{"formula": "MgMoO4", "sg": "Cmcm, No. 63", "xc": "ML-r2SCAN", "G [GPa]": 44.3}
{"formula": "NbMoB", "sg": "Cmcm, No. 63", "case": "(151) slab", "xc": "ML-r2SCAN", "surface energy γ [J/m2]": 3.37}
{"formula": "Si7Se12S2", "sg": "I-4, No. 82", "case": "interstitial H (H_i)", "xc": "an ML model of the study of a defect (r²SCAN+rVV10, against HSE06's band edges)", "remark": "further charges may be stable", "formation energy of the defect with the Fermi level at mid-gap, under growth conditions that favour it [eV]": 1.73}
{"formula": "Si (111) covered by Zr3Au", "xc": "ML-r²SCAN with HSE06 band edges", "remark": "this method failed a lab check", "n-type Schottky barrier height [eV]": 0.27}
{"formula": "Mn", "sg": "P63/mmc, No. 194", "case": "dilute-limit Ti incorporation", "xc": "ML-r2SCAN", "enthalpy of dissolution of the solute from its elemental form [eV]": -0.30}
{"formula": "Ir(111) on Ta-ended Ta2B(001) (CuAl2 structure)", "xc": "ML-r²SCAN+rVV10", "remark": "this method failed a lab check", "interfacial work of separation [J/m2]": 6.30}
{"formula": "bilayer IrNiTe4", "xc": "ML-r²SCAN+rVV10", "remark": "this method failed a lab check", "work of adhesion [J/m2]": 0.747}
{"formula": "Cmcm NiB(111) on Pnma LaBO3(100)", "xc": "ML-r²SCAN+rVV10 with HSE06 band edges", "remark": "this method failed a lab check", "n-type Schottky barrier height [eV]": 3.19}